Machine-learning estimates, not calculations

| formula | theory | remark | work of separation [J/m²] |
|---|---|---|---|
| Rb2O(111) on KSmS2(0001) | ML-predicted r2SCAN+rVV10 | - | 0.59 |
| WC(10-11) on Ni3Sn4(100) | ML-predicted r2SCAN+rVV10 | - | 3.55 |
| Fm-3m YSe(100) on P4/mmm CuAu(101) | ML-predicted r2SCAN+rVV10 | - | 1.8 |
| ScPt(110) on NaF(100) | ML-predicted r2SCAN+rVV10 | this method failed a lab check: work of separation | 0.83 |
| Pm-3m SrTiO3(100) on C2/m Al2O3(100) | ML-predicted r2SCAN+rVV10 | - | 0.82 |
| P63/mmc TaS2(0001) on R-3m B6P(0001) | ML-predicted r2SCAN+rVV10 | this method failed a lab check: work of separation | 2.14 |
| Y2O3(110) on SrMnO3(110) | ML-predicted r2SCAN+rVV10 | - | 1.44 |
| Fe(110) on Nb2AlC(0001) | ML-predicted r2SCAN+rVV10 | - | 5.18 |
| cubic SrZrO3(100) on RbNdSe2(10-11) | ML-predicted r2SCAN+rVV10 | - | 0.69 |
| YGe(001) on Cd(0001) | ML-predicted r2SCAN+rVV10 | - | 1.38 |
| InSb(100) on Ag2GeS3(110) | ML-predicted r2SCAN+rVV10 | - | 0.87 |
| AuSn(0001) on tetragonal MoO2(100) | ML-predicted r2SCAN+rVV10 | - | 0.74 |
| HfMo2(100) on MgGeN2(010) | ML-predicted r2SCAN+rVV10 | this method failed a lab check: work of separation | 3.65 |
| ThP(100) on NbGa3(001) | ML-predicted r2SCAN+rVV10 | - | 2.14 |
| bcc W(110) on Er2O2Se(0001) | ML-predicted r2SCAN+rVV10 | this method failed a lab check: work of separation | 1.87 |
| I4/mmm Bi2O2Te(101) on R-3m KLuS2(0001) | ML-predicted r2SCAN+rVV10 | - | 0.71 |